Machine-learning estimates, not calculations

monoclinic HfO2, interstitial F next to interstitial N; surrogate HSE06; energy released by the reaction F_i(-1) + N_i(+1) → F_i–N_i(0): 1.02 eV